ML-r2SCAN meta-GGA gives KLa3ScBS5O11 in C2/m a hole mass of 3.5 m_e.

ML-r²SCAN+rVV10 gives Cs4PdTe2Br2 in Cmmm a hole mass of 1.34 m_e.

ML-r2SCAN meta-GGA predicts that NaEr(SeO4)2 in P21/m has a hole mass of 4.8 m_e.

ML-r2SCAN meta-GGA predicts that LuAsN4 in P21/m has a hole mass of 1.23 m_e.

ML-r²SCAN+rVV10 predicts that Na(O2)F2 in P-1 has a hole mass of 9.6 m_e.

ML-r²SCAN+U gives VCrF6 in P-1 a hole mass of 10.3 m_e.

ML-r2SCAN meta-GGA gives Mg3Zn2O5 in C2/m a hole mass of 1.77 m_e.

ML-r²SCAN+rVV10 gives Fe3RuS8 in P2/m a hole mass of 1.26 m_e.